# Estimates from a network trained on simulations for real and hypothetical materials (not first-principles results)

Crystal  Symmetry  Case  Theory  Coherences' conductivity κC as a percentage of total lattice thermal conductivity
Na3ZnC2O6Cl  #203  temperature: 300 K  ML-DFT-r2SCAN  39
Sr12Y2MnGa12NiO36  C2/m  at 300 K  ML-r²SCAN+U  26
MgNi2IrO6  R3  at 300 K  ML-r²SCAN+U  2
SnMnBaSe4  #43  temperature: 300 K  ML-r²SCAN+rVV10  19
CaZnNF  P4/nmm  at 300 K  ML-DFT-r2SCAN  5
NiCaP2O7  #2  temperature: 300 K  ML-r²SCAN+U  19
BiGaInGdO8  #36  temperature: 300 K  ML-DFT-r2SCAN  7
UIBrO2  #19  temperature: 300 K  ML-DFT-r2SCAN  11